Machine-learning estimates, not calculations

With ML-estimated r2SCAN+rVV10, we obtain for YGe3(010) grown on Ti5Si3(10-11) a work of separation per unit area of 3.4 J/m^2.

Calculations on Cmcm TiSi2(010) on Fm-3m Co2FeAl(111) with ML-estimated r2SCAN+rVV10 yield a work of separation per unit area of 4.9 J/m^2.